{"formula": "HfPtS3", "sg": "Amm2", "xc": "ML-r2SCAN+SOC", "conduction-band spin-splitting coefficient α [eV Å]": 0.2035}
{"formula": "Os(CO)6(BF4)2", "sg": "I4/m", "xc": "ML-r2SCAN+SOC", "conduction-band spin-splitting coefficient α [eV Å]": 0.0000}
{"formula": "K2TiF6", "sg": "P-3m1", "xc": "ML-r2SCAN+SOC", "conduction-band spin-splitting coefficient α [eV Å]": 0.0000}
{"formula": "Na4PtO4", "sg": "P-4m2", "xc": "ML-r2SCAN+SOC", "conduction-band spin-splitting coefficient α [eV Å]": 0.1197}
{"formula": "N3BiH2", "sg": "Cmcm", "xc": "ML-r2SCAN+SOC", "conduction-band spin-splitting coefficient α [eV Å]": 0.0000}
{"formula": "Ba2CaTe2F2", "sg": "P-4m2", "xc": "ML-r2SCAN+SOC", "conduction-band spin-splitting coefficient α [eV Å]": 0.1074}
{"formula": "RbH2SbO3S", "sg": "Cm", "xc": "ML-r2SCAN+SOC", "conduction-band spin-splitting coefficient α [eV Å]": 0.0973}
{"formula": "B14H20N6NiS4", "sg": "P-1", "xc": "ML-r2SCAN+SOC", "conduction-band spin-splitting coefficient α [eV Å]": 0.0000}
{"formula": "BaSrCa6O8", "sg": "P-1", "xc": "ML-r2SCAN+SOC", "conduction-band spin-splitting coefficient α [eV Å]": 0.0000}
{"formula": "Al2(SO4)(TeO3)(OLi)2", "sg": "P21/m", "xc": "ML-r2SCAN+SOC", "conduction-band spin-splitting coefficient α [eV Å]": 0.0000}
{"formula": "KH2Cl3", "sg": "C2/c", "xc": "ML-r2SCAN+SOC", "conduction-band spin-splitting coefficient α [eV Å]": 0.0000}
{"formula": "RbBO2", "sg": "R-3c", "xc": "ML-r2SCAN+SOC", "conduction-band spin-splitting coefficient α [eV Å]": 0.0000}
{"formula": "AuLa(NO4)2", "sg": "R-3", "xc": "ML-r2SCAN+SOC", "conduction-band spin-splitting coefficient α [eV Å]": 0.0000}
{"formula": "Cs2ZnO2", "sg": "P21/c", "xc": "ML-r2SCAN+SOC", "conduction-band spin-splitting coefficient α [eV Å]": 0.0000}
{"formula": "LaTeH", "sg": "Pnma", "xc": "ML-r2SCAN+SOC", "conduction-band spin-splitting coefficient α [eV Å]": 0.0000}
{"formula": "AgTeBr8", "sg": "P-1", "xc": "ML-r2SCAN+SOC", "conduction-band spin-splitting coefficient α [eV Å]": 0.0000}